Estimates for ideal, clean interfaces

tetragonal NbPd3(112)/orthorhombic IrGe(001) | ML-predicted r2SCAN+rVV10 | work of separation 3.4 J m-2